Machine-learning estimates, not calculations

Crystal	System	Method	Pair binding energy at total charge 0 [eV]
monoclinic HfO2	C on O's site next to interstitial K	ML-HSE06	0.61